Q: What does ML-hybrid DFT (HSE06) give for Ag3MgF6 (space group P21/c)?
A: The estimated band gap is 1.72 eV.

Q: What does ML-DD-r²SCANH with spin-orbit coupling give for Ge2SnSe6 (space group Ibam)?
A: The estimated band gap is 2.22 eV.

Task: estimate the ML-hybrid DFT (HSE06) result for CaCeInCl6 (space group P-31c).
Answer: estimated band gap 4.39 eV

Q: What does ML-hybrid DFT (HSE06) give for Sr3Ca3SnTeO16 (space group P-1)?
A: The estimated band gap is 4.72 eV.